These calculated values have been blurred a little, so none is exact.

Note that the approximate HSE06 segregation energy (from the interior of Si) for the GaP/Si(001) heterojunction with Pb replacing an interfacial Si atom (1.69 x 10^14 cm^-2) is -0.1 eV.
Within approximate HSE06, the segregation energy (from the interior of Si) for Al substituting for Ge or Si at the Ge/Si(001) heterointerface (1.69 x 10^14 cm^-2) comes to -0.63 eV.
The approximate r2SCAN prediction for the segregation energy (from the interior of Si0.5Ge0.5) of substitutional Zn on Ge or Si sites at the Si0.5Ge0.5/Si(001) interface (0.84 x 10^14 cm^-2) (remark: the alloy is an ordered stand-in) is about 0.17 eV.
Property: segregation energy (from the interior of In0.5Ga0.5As); system: interstitial H at the In0.5Ga0.5As/InP(001) interface (1.43 x 10^14 cm^-2); approximate HSE06 value: about 0.0 eV.
